Machine-learning estimates, not calculations

[ML-estimated HSE06] β-Si3N4, Cd_Si substitutional defect and Ga substituting for Si side by side: pair binding energy at total charge -2 = -0.42 eV
[estimated hybrid DFT (HSE06)] wurtzite GaN (P63mc), vacancy of N next to interstitial vanadium (V, which isn't a vacancy): binding energy (> 0 is attractive) for Fermi level in the middle of the gap = 0.65 eV
[ML-HSE06] monoclinic HfO2 (P21/c), N on O's site next to interstitial Cr: defect-pair binding energy for N_O(0) + Cr_i(+3) → N_O–Cr_i(+3) = 1.6 eV
[ML-estimated HSE06] bixbyite In2O3 (Ia-3), nearest-neighbor pair of a Ca_In substitution and an Al atom occupying an In site: E_B (neutral) = 0.44 eV
[surrogate HSE06] zinc-blende GaP, Cd replacing a Ga atom paired with substitutional Nb on the Ga sublattice: association energy for Cd_Ga(-1) + Nb_Ga(+2) → Cd_Ga–Nb_Ga(+1) = 0.72 eV
[ML-HSE06] β-Ga2O3, Br on O's site next to interstitial H: binding energy for Br_O(+1) + H_i(+1) → Br_O–H_i(+2) = -0.39 eV
[estimated HSE06] HfZrO4 (Pc), Si on Zr's site next to interstitial Cu, an ordered alloy: energy lowering upon pairing, Si_Zr(0) + Cu_i(+1) → Si_Zr–Cu_i(+1) = 0.96 eV
[ML-predicted DFT-HSE06] 4H-SiC, As substitutional on C paired with a vanadium interstitial: pair binding energy (As_C• + vanadiumᵢ′ → (As_C-vanadiumᵢ)×, positive = bound) = 0.83 eV